Machine-learning estimates, not calculations

compound; theory; remark; result
orthorhombic scandium digermanide (021) on top of hexagonal magnesium(0001); estimated r²SCAN+rVV10; -; interface separation energy 1.71 J m⁻²
P63/mmc Ru(0001) on Fd-3m ScNi2(100); estimated r²SCAN+rVV10; -; interface separation energy 4.15 J m⁻²
CrB-type tantalum monoboride (111) on top of tetragonal CoGa3(100); estimated r²SCAN+rVV10; -; interface separation energy 3.32 J m⁻²
orthorhombic IrGe(001) on top of orthorhombic molybdenum trioxide (100); estimated r²SCAN+rVV10; this method failed a lab check: work of separation; interface separation energy 0.84 J m⁻²
D022 NbGa3(001) on top of tetragonal Nb5Te4(110); estimated r²SCAN+rVV10; -; interface separation energy 1.28 J m⁻²
Pm-3m Ba3SnO(100) on Pm-3m HfRu(111); estimated r²SCAN+rVV10; -; interface separation energy 2.47 J m⁻²
L21 Co2FeAl(110) on top of tetragonal SrNb4O6(001); estimated r²SCAN+rVV10; -; interface separation energy 1.61 J m⁻²
P-6m2 MoC(10-10) on Cmc21 Al4CO4(010); estimated r²SCAN+rVV10; this method failed a lab check: work of separation; interface separation energy 1.37 J m⁻²
WC-type zirconium monotelluride (11-20) on top of antifluorite sodium oxide (111); estimated r²SCAN+rVV10; this method failed a lab check: work of separation; interface separation energy 1.27 J m⁻²
rhombohedral Ba2PCl(0001) on top of tetragonal barium titanate (210); estimated r²SCAN+rVV10; -; interface separation energy 0.72 J m⁻²
hexagonal palladium silicide (11-21) on top of hexagonal terbium(10-10); estimated r²SCAN+rVV10; -; interface separation energy 3.25 J m⁻²
orthorhombic strontium stannate (010) on top of hexagonal copper scandium oxide (11-22); estimated r²SCAN+rVV10; -; interface separation energy 2.23 J m⁻²
P42/mnm V8N(100) on P63/mmc MnBi(10-10); estimated r²SCAN+rVV10; -; interface separation energy 2.92 J m⁻²
osmium(0001) in contact with titanium monosilicide (110); estimated r²SCAN+rVV10; this method has passed no lab check, and failed one on pairs that react; work of interfacial separation per unit area 4.15 J m⁻²
tetragonal zinc fluoride (110) on top of tetragonal Rb2CaH4(001); estimated r²SCAN+rVV10; -; interface separation energy 0.39 J m⁻²
cubic lutetium monosulfide (100) on top of tetragonal lead chlorofluoride (001); estimated r²SCAN+rVV10; this method failed a lab check: work of separation; interface separation energy 0.61 J m⁻²
tetragonal CoPt(100) on top of cubic LuRh2(111); estimated r²SCAN+rVV10; -; interface separation energy 4.02 J m⁻²
cubic ScPt3(111) on top of hexagonal BaAg5(0001); estimated r²SCAN+rVV10; -; interface separation energy 2.69 J m⁻²
fcc palladium(111) on top of rhombohedral ferric oxide (0001); estimated r²SCAN+rVV10; this method failed a lab check: work of separation; interface separation energy 2.08 J m⁻²
hexagonal Pt2Ge(11-21) on top of fcc rhodium(110); estimated r²SCAN+rVV10; -; interface separation energy 3.77 J m⁻²
P63/mmc Ti2AlC(0001) on Fm-3m LaH2(111); estimated r²SCAN+rVV10; -; interface separation energy 2.24 J m⁻²
L12 NbIr3(100) on top of tetragonal ditantalum silicide (101); estimated r²SCAN+rVV10; -; interface separation energy 5.42 J m⁻²
platinum(111) in contact with tantalum hemicarbide (01−11); estimated r²SCAN+rVV10; this method has passed no lab check, and failed one on pairs that react; work of interfacial separation per unit area 4.69 J m⁻²
hexagonal dihafnium sulfide (10-12) on top of tetragonal Na2HgO2(001); estimated r²SCAN+rVV10; this method failed a lab check: work of separation; interface separation energy 2.25 J m⁻²